Machine-learning estimates, not calculations

Task: estimate the ML-estimated HSE06 result for substitutional Al on the B site immediately neighbouring the Be_B substitutional defect in zinc-blende BAs.
Answer: binding energy (positive if they attract) (Al_B(0) + Be_B(-1) + h⁺ → Al_B–Be_B(0)) 0.08 eV

Task: estimate the estimated HSE06 result for one N atom in an interstitial position in the first coordination shell of Lu at a site normally held by Hf in baddeleyite-type HfO2.
Answer: fixed-charge binding energy (q = 0) 0.55 eV

Task: estimate the estimated HSE06 result for the Sc_Si-C_i pair in silicon.
Answer: neutral-state association energy 1.52 eV

Task: estimate the ML-predicted HSE06 result for the Ga vacancy paired with an empty In lattice site at nearest-neighbour distance in In0.5Ga0.5As, with In and Ga in alternate (001) planes (the real alloy is mostly random).
Answer: complex binding energy, v_Ga(-1) + v_In(0) → v_Ga–v_In(-1) 1.14 eV

Q: What does estimated HSE06 give for the 1NN complex of interstitial Be with interstitial Be in wurtzite GaN?
A: The neutral binding energy is -0.05 eV.

Task: estimate the ML-predicted HSE06 result for Mn at an interstitial site and Ni substituting for Zr side by side in zircon, ZrSiO4.
Answer: binding energy (positive if they attract) (Ni_Zr(0) + Mn_i(+3) → Ni_Zr–Mn_i(+3)) 2.44 eV

Q: What does ML-HSE06 give for the Cl_O-In_Al pair in sapphire (Al2O3)?
A: The equilibrium binding energy at mid-gap is 0.19 eV.

Task: estimate the ML-HSE06 result for Hf on Ti's site next to Si on Ti's site in tetragonal SrTiO3 [I4/mcm].
Answer: binding energy with pair and constituents neutral -0.12 eV

Task: estimate the surrogate HSE06 result for Hf on Ga's site next to Se on As's site in zinc-blende GaAs.
Answer: binding energy (positive if they attract) (Fermi level at the conduction band's bottom) 0.14 eV

Q: What does ML-estimated HSE06 give for interstitial Ni as a nearest neighbour of the Y-on-Ga substitution in beta-Ga2O3 [C2/m]?
A: The binding energy (Fermi level at the conduction band's bottom) is 0.16 eV.

Task: estimate the surrogate HSE06 result for a carbon interstitial beside substitutional tin on the silicon sublattice in 4H-SiC.
Answer: binding energy (positive if they attract) (Fermi level at the conduction band's bottom) -0.05 eV

Q: What does ML-estimated HSE06 give for P at a site normally held by Al and Re on the Al sublattice side by side in B3 AlAs?
A: The binding energy (positive if they attract) (P_Al(+2) + Re_Al(0) → P_Al–Re_Al(+2)) is 0.24 eV.